Within ML-r2SCAN+rVV10 with HSE06 band edges, the point defect Fe_B in Cs4B9Se9 (#2) (in the growth that favours it most) (remark: further charges may be stable) is found to have a formation energy with Fermi level in mid gap of 1.26 eV.
Br dissolved in Al at 850 K was studied in ML-DFT-r2SCAN, where its free energy of segregation to grain boundaries equals -1.60 eV.
orthorhombic NbB(010) on HfO2(011) (Pbca) was studied in ML-r2SCAN+rVV10 with HSE06 band edges (remark: this method failed a lab check), where its electron barrier equals 1.57 eV.
Within ML-DFT-r2SCAN, NaNdP4O12 (#15) is found to have a formation energy of -2.64 eV per atom.
Nb2BN (Cmcm) was studied in ML-DFT-r2SCAN, where its estimated band gap equals 0.00 eV.
Within ML-DFT-HSE06, the point defect H_i in BSc2N3 (#164) (remark: further charges may be stable) is found to have a transition level above valence band (+1/0) of 1.66 eV.
The (20-21) surface of CdTiN2 (P63/mmc) was studied in ML-DFT-r2SCAN, where its ionization potential equals 4.60 eV.
Within ML-RPBE, the (010) surface of BiNb2S4 (Imm2) is found to have an adsorption energy of H by RPBE of 0.13 eV.
Na2LiAsS4 (I-42m) was studied in ML-DFT-r2SCAN, where its formation energy equals -0.92 eV per atom.
Within ML-r2SCAN+U, Mg2MnAl2Fe3O2(PO4)4(OH)F (#1) is found to have a bulk modulus of 92 GPa.
Within ML-DFT-r2SCAN, Sr3In4O9 (#6) (remark: without LO-TO splitting) is found to have a highest zone-center phonon frequency of 649 cm⁻¹.
A neutral Sb vacancy in K3SbSe3 (P213) (Sb-rich) was studied in ML-r2SCAN+rVV10, where its formation energy equals 2.35 eV.
Bi migration by the vacancy mechanism in Bi2Se3 (R-3m) (charge: 3, path: the easiest) was studied in ML-r2SCAN+rVV10 on a learned potential's paths, where its migration barrier equals 1.29 eV.
Within ML-r2SCAN+rVV10, averaged at 300 K, Ba4As2O (#4) is found to have a mean hole mass of 1.02 mₑ.
Within ML-r2SCAN+rVV10, the interface between Hf(0001) and MoC(10−10) (remark: this method failed a lab check) is found to have a work of separation of 5.70 J/m².
Within ML-DFT-r2SCAN, the interface between BaLa and a-SiO2 (remark: a learned potential made the glass; this method failed a lab check) is found to have an effective work function of 2.83 eV.